Properties predicted by machine learning for known or invented materials.

* Li2Pd2H5 (Cmce): ML-r2SCAN free-carrier plasma frequency 4.54 eV
* O8Ti3Zr (No. 13): ML-r2SCAN electron band mass 3.2 mₑ
* mercury(II) sulfide (HgS) (No. 65), Hg antisite on the S site, at the allowed chemical potentials that minimize its formation energy: ML-r2SCAN+rVV10 with HSE06 band edges (remark: further charges may be stable) formation energy (EF = Eg/2) 0.88 eV
* GaIn3S6 (No. 206), neutral In monovacancy, In-rich regime: ML-r2SCAN formation energy E_f 4.22 eV
* vanadium metal (V) (No. 229), isolated In impurity: ML-r2SCAN dissolution energy from the elemental solute 0.21 eV
* C6CoCs3N6 (No. 2): ML-r2SCAN static k value 5.31
* Ca25NiS24(001) surface (No. 71): ML-r2SCAN IP 3.71 eV
* Cl18Cs3Fr3In2Tl2 (No. 2): ML-HSE06 predicted bandgap 3.21 eV